Machine-learning estimates, not calculations

| formula | space group | system | method | result |
|---|---|---|---|---|
| monoclinic HfO$_2$ | P2$_1$/c | (Ni$_\text{i}$–W$_\text{Hf}$) defect complex | ML-HSE06 hybrid DFT | binding energy (positive if they attract) (W_Hf(+2) + Ni_i(+1) → W_Hf–Ni_i(+3)) -0.25 eV |
| CuAu-I ordered InGaAs2 | P-4m2 | Be on Ga's site next to N on As's site, an ordered alloy | surrogate HSE06 hybrid DFT | binding energy (positive if they attract) (between neutral defects) 0.03 eV |
| 4H-SiC | - | C vacancy complexed with a vanadium-on-C substitution | ML-estimated HSE06 hybrid DFT | binding energy (positive if they attract) (between neutral defects) 2.14 eV |
| diamond cubic Si | Fd-3m | La on Si's site next to interstitial Li | ML-predicted HSE06 hybrid DFT | binding energy (positive if they attract) (La_Si(0) + Li_i(+1) → La_Si–Li_i(+1)) 0.51 eV |
| zinc-blende GaAs | F$\bar{4}$3m | (Y$_\text{Ga}$–Sr$_\text{Ga}$) defect complex | surrogate HSE06 hybrid DFT | binding energy (positive if they attract) (between neutral defects) 0.03 eV |
| c-BAs | - | (O$_\text{i}$–B$_\text{As}$) defect complex | ML-estimated HSE06 hybrid DFT | binding energy (positive if they attract) (B_As(0) + O_i(0) → B_As–O_i(0)) 1.77 eV |
| zinc-blende ZnS | - | (O$_\text{i}$–K$_\text{i}$) defect complex | ML-HSE06 hybrid DFT | binding energy (positive if they attract) (K_i(+1) + O_i(0) → K_i–O_i(+1)) 0.48 eV |
| monoclinic Ga$_2$O$_3$ | - | (C$_\text{i}$–Al$_\text{Ga}$) defect complex | ML-estimated HSE06 hybrid DFT | binding energy (positive if they attract) (Fermi level at mid-gap) 0.07 eV |
| β-Si3N4 | P63/m | B on Si's site next to S on N's site | estimated HSE06 hybrid DFT | binding energy (positive if they attract) (B_Si(-1) + S_N(+1) → B_Si–S_N(0)) 1.85 eV |
| C | Fd$\bar{3}$m | (Sb$_\text{C}$–B$_\text{C}$) defect complex | ML-estimated HSE06 hybrid DFT | binding energy (positive if they attract) (Fermi level at mid-gap) 0.92 eV |
| wurtzite ZnO | P63mc | Na on Zn's site next to Ti on Zn's site | surrogate HSE06 hybrid DFT | binding energy (positive if they attract) (between neutral defects) 3.4 eV |
| diamond-cubic Ge | - | (H$_\text{i}$–Ti$_\text{Ge}$) defect complex | ML-HSE06 hybrid DFT | binding energy (positive if they attract) (between neutral defects) 0.29 eV |
| corundum (Al$_2$O$_3$) | - | (Mn$_\text{i}$–Be$_\text{Al}$) defect complex | ML-HSE06 hybrid DFT | binding energy (positive if they attract) (Be_Al(-1) + Mn_i(-1) → Be_Al–Mn_i(-2)) 0.13 eV |
| zinc-blende BN | - | (C$_\text{i}$–Mn$_\text{B}$) defect complex | surrogate HSE06 hybrid DFT | binding energy (positive if they attract) (Mn_B(-1) + C_i(0) → Mn_B–C_i(-1)) 1.78 eV |
| 2H-WSe$_2$ | - | (C$_\text{i}$–Ta$_\text{W}$) defect complex | ML-predicted HSE06 hybrid DFT | binding energy (positive if they attract) (Ta_W(-1) + C_i(+2) → Ta_W–C_i(+1)) 1.17 eV |
| low quartz (SiO$_2$) | - | (Zr$_\text{Si}$–Cu$_\text{Si}$) defect complex | surrogate HSE06 hybrid DFT | binding energy (positive if they attract) (Cu_Si(-1) + Zr_Si(0) → Cu_Si–Zr_Si(-1)) 0.92 eV |